Estimates, from a fitted model

For each compound: ML-estimated electrical resistivity [μΩ cm]; ML-estimated Debye temperature θ_D [K]; ML-estimated thermal conductivity [W/(cm K)]
PrRe2SiGe | 110 319 0.077
Zr2CN | 23 686 0.57
Tm-Tb compound Tm0.95Tb0.05 | 90 192 0.099
Gd-Sn compound GdSn | 65 229 0.142
CaCr2P2 | 52 385 0.197
Ti0.1Hf0.9C (titanium hafnium carbide) | 38 574 0.305
YbPt4As2 | 110 192 0.077
ZrFe2Si2 (zirconium iron silicide) | 90 515 0.085
Ca-Al compound CaAl5 | 18 400 0.446
Cr3O (chromium oxide) | 160 504 0.091
ErRu2Al10 [Cmcm] | 80 454 0.112
Hf-Zr-Al compound Hf0.4Zr4.6Al4 | 60 364 0.159
Tl-Cd compound Tl0.6Cd0.4 [Im-3m] | 22 88.7 0.339
LaCrSi3 (lanthanum chromium silicide) | 120 366 0.057
Ni2GdB2Si | 52 442 0.203
CuNi2Se2 [I4/mmm] | 73 255 0.118